Surrogate-model predictions

When hexagonal RhTe(101̄0)/cubic RbCaF₃(100) is calculated with ML-predicted r2SCAN+rVV10 (remark: this method failed a lab check: work of separation), the interfacial work of separation is 0.2 J m-2.

When hexagonal Er(101̄0)/cubic Ac(111) is calculated with ML-predicted r2SCAN+rVV10, the interfacial work of separation is 1.81 J m-2.

When hexagonal PdTe(101̄0)/rhombohedral PdCoO₂(011̄5) is calculated with ML-predicted r2SCAN+rVV10, the interfacial work of separation is 1.69 J m-2.

We ran ML-predicted r2SCAN+rVV10 on hexagonal Hf₂S(0001)/cubic ScF₃(110) (remark: this method failed a lab check: work of separation) and found that its interfacial work of separation is 1.28 J m-2.

We ran ML-predicted r2SCAN+rVV10 on Fd-3m Si(111) on Cmcm MgTi2O5(001) and found that its interfacial work of separation is 1.7 J m-2.

When Sc(0001) on Ti-ended TiB2(0001) (aluminium diboride structure) is calculated with ML-predicted r2SCAN+rVV10 (remark: this method has passed no lab check, and failed one on pairs that react), the interfacial work of separation is 3.45 J m-2.

We ran ML-predicted r2SCAN+rVV10 on tetragonal W₅Si₃(100)/cubic InTe(100) and found that its interfacial work of separation is 1.72 J m-2.

We ran ML-predicted r2SCAN+rVV10 on tetragonal TaAs(103)/cubic InSb(110) (remark: this method failed a lab check: work of separation) and found that its interfacial work of separation is 0.76 J m-2.

We ran ML-predicted r2SCAN+rVV10 on tetragonal La₂O₂Te(101)/cubic BeSe(110) and found that its interfacial work of separation is 0.42 J m-2.

We ran ML-predicted r2SCAN+rVV10 on tetragonal Ti₅Te₄(110)/orthorhombic Pt₂Ge₃(100) and found that its interfacial work of separation is 1.54 J m-2.

We ran ML-predicted r2SCAN+rVV10 on I-42d CuInSe2(101) on C2/m Sc2Si2O7(010) and found that its interfacial work of separation is 0.59 J m-2.

When Fm-3m LiBr(100) on Cm InGa3N4(010) [wurtzite (11-20)] is calculated with ML-predicted r2SCAN+rVV10, the interfacial work of separation is 1.24 J m-2.

When Fm-3m NdSb(100) on P213 CoSi(111) is calculated with ML-predicted r2SCAN+rVV10, the interfacial work of separation is 2.37 J m-2.

When orthorhombic PtSi(100)/cubic YN(100) is calculated with ML-predicted r2SCAN+rVV10 (remark: this method failed a lab check: work of separation), the interfacial work of separation is 2.48 J m-2.

We ran ML-predicted r2SCAN+rVV10 on hexagonal ZrTe(101̄0)/cubic Ti₃InN(100) and found that its interfacial work of separation is 1.36 J m-2.

When a film of Cu(111) on Si-terminated Mo₅Si₃(110) is calculated with ML-predicted r2SCAN+rVV10 (remark: this method has passed no lab check, and failed one on pairs that react), the interfacial work of separation is 3.12 J m-2.

When TiSi₂(001) (Fddd)/tetragonal Ba₂ZnN₂(001) is calculated with ML-predicted r2SCAN+rVV10 (remark: this method failed a lab check: work of separation), the interfacial work of separation is 1.45 J m-2.

We ran ML-predicted r2SCAN+rVV10 on tetragonal Cu₂CdSiTe₄(001)/rhombohedral Ca₂PI(101̄4) and found that its interfacial work of separation is 0.65 J m-2.

We ran ML-predicted r2SCAN+rVV10 on orthorhombic InI(010)/cubic PbS(100) and found that its interfacial work of separation is 0.38 J m-2.

We ran ML-predicted r2SCAN+rVV10 on orthorhombic LaRh(001)/orthorhombic CaTi₂O₄(001) and found that its interfacial work of separation is 1.69 J m-2.

We ran ML-predicted r2SCAN+rVV10 on orthorhombic MgTi₂O₅(110)/tetragonal CaWO₄(001) and found that its interfacial work of separation is 0.97 J m-2.

We ran ML-predicted r2SCAN+rVV10 on cubic Au(100)/tetragonal Ir₃Si(001) and found that its interfacial work of separation is 3.29 J m-2.

When a film of Os(0001) on CaO(110) is calculated with ML-predicted r2SCAN+rVV10 (remark: this method failed a lab check: a work of adhesion's change between two substrates), the interfacial work of separation is 1.55 J m-2.

When tetragonal InGaAs₂(112) [zincblende (110)]/monoclinic Ca₃WO₆(101̄) is calculated with ML-predicted r2SCAN+rVV10, the interfacial work of separation is 1.24 J m-2.

When rhombohedral Ti₅Al₂C₃(0001)/hexagonal Ti(0001) is calculated with ML-predicted r2SCAN+rVV10, the interfacial work of separation is 4.6 J m-2.

We ran ML-predicted r2SCAN+rVV10 on orthorhombic PdGe(101)/trigonal SiTe₂(101̄0) and found that its interfacial work of separation is 1.18 J m-2.

When cubic BaZrO₃(100)/cubic YNiBi(100) is calculated with ML-predicted r2SCAN+rVV10, the interfacial work of separation is 1.49 J m-2.

When R-3c TeO3(01-12) on Cmce KO(111) is calculated with ML-predicted r2SCAN+rVV10, the interfacial work of separation is 1.46 J m-2.

When rhombohedral PtCoO₂(0001)/cubic MgPd(111) is calculated with ML-predicted r2SCAN+rVV10, the interfacial work of separation is 4.23 J m-2.

We ran ML-predicted r2SCAN+rVV10 on cubic Bi₂Ru₂O₇(111)/rhombohedral BaSnF₆(112̄0) (remark: this method failed a lab check: work of separation) and found that its interfacial work of separation is 0.69 J m-2.

We ran ML-predicted r2SCAN+rVV10 on P213 RhSi(110) on Pm-3m NdZn(111) and found that its interfacial work of separation is 2.9 J m-2.

When W(110) (Im3̄m)/cubic RhSi(100) is calculated with ML-predicted r2SCAN+rVV10, the interfacial work of separation is 4.38 J m-2.